Surrogate-model predictions

BaMg2Sb2 (10-11) with a K2SO4 (001) overlayer by ML-predicted r2SCAN+rVV10 → work of interfacial separation 0.4 J/m2
ZnGa2Se4 (100) with a Cs2TeBr6 (100) overlayer by ML-predicted r2SCAN+rVV10 → work of interfacial separation 0.2 J/m2
Rh2P (110) with a TaN (10-10) [P-6m2] overlayer by ML-predicted r2SCAN+rVV10 → work of interfacial separation 1.9 J/m2
ZrS (001) with a HoAs (100) overlayer by ML-predicted r2SCAN+rVV10 → work of interfacial separation 0.7 J/m2